Estimated by a model fitted to DFT

- Pt3Sn(111) on Y-ended YB2(11−21) (aluminium diboride structure): estimated r2SCAN+rVV10 (remark: this method has passed no lab check, and failed one on pairs that react) work of interfacial separation per unit area 3.13 J/m^2